# Neural-network predictions for possibly hypothetical materials (not simulated directly)

When Nb2O5 (10-10) [P63/mmc] is calculated with ML-r2SCAN, the VBM depth below vacuum is 7.64 eV.
When AlVO4 (100) [C2221] is calculated with ML-r2SCAN+U, the VBM depth below vacuum is 8.10 eV.
When Sr3SmRhO6 (01-12) [R-3c] is calculated with ML-r2SCAN (remark: 4f levels left out), the VBM depth below vacuum is 2.86 eV.
We ran ML-r2SCAN+rVV10 on SrMg2As2 (10-11) [P-3m1] and found that its VBM depth below vacuum is 3.95 eV.
When La3O4F (0001) [R-3m] is calculated with ML-r2SCAN, the VBM depth below vacuum is 5.60 eV.
When Zn3Be2Te5 (30-1) [C2] is calculated with ML-r2SCAN, the VBM depth below vacuum is 5.48 eV.
When Tl2WO2F4 (103) [I4/mmm] is calculated with ML-r2SCAN+rVV10, the VBM depth below vacuum is 6.96 eV.
When Li3Zr4Pt4In3Sn (0001) [R3m] is calculated with ML-r2SCAN+rVV10, the VBM depth below vacuum is 3.43 eV.
We ran ML-r2SCAN on HgInAlO4 (001) [P2/m] and found that its VBM depth below vacuum is 6.24 eV.
We ran ML-r2SCAN on MgSrI4 (110) [P4/nmm] and found that its VBM depth below vacuum is 6.61 eV.
We ran ML-r2SCAN on LuZrMoO5 (110) [Fm-3m] and found that its VBM depth below vacuum is 3.99 eV.
We ran ML-r2SCAN on Ag4As2O5 (101) [Pnna] and found that its VBM depth below vacuum is 5.49 eV.
We ran ML-r2SCAN on Ca15Pu2Te9O47 (241) [Cmm2] and found that its VBM depth below vacuum is 5.32 eV.
When ZnMgHgAs2 (11-20) [R-3] is calculated with ML-r2SCAN, the VBM depth below vacuum is 4.75 eV.
We ran ML-r2SCAN+rVV10 on SrZn2Sb2 (100) [Pnma] and found that its VBM depth below vacuum is 3.48 eV.
We ran ML-r2SCAN on the (10-4) surface of La3InO6 [P21/c] and found that its VBM depth below vacuum is 5.28 eV.